These calculated values have been blurred a little, so none is exact

approximate DFT-HSE06 predicts that Mg on Si's site next to interstitial O in β-Si3N4 [P63/m] (remark: Mg_Si–O_i(+1) can rearrange into a lower defect; Mg_Si–O_i(0) can rearrange into a lower defect; Mg_Si–O_i can rearrange into a lower defect) has a charge-state transition level (+/0) referenced to the VBM of 0.22 eV.
approximate DFT-HSE06 predicts that Ge on In's site next to Zr on In's site in bixbyite In2O3 [Ia-3] has a complex binding energy for Ge_In^{•} + Zr_In^{•} → (Ge_In–Zr_In)^{••} (energy released on pairing) of -0.43 eV.